GaMgAgS3 [Cm] | ML-r²SCAN+rVV10 and r²SCAN | (k_t²)_max 1.68 %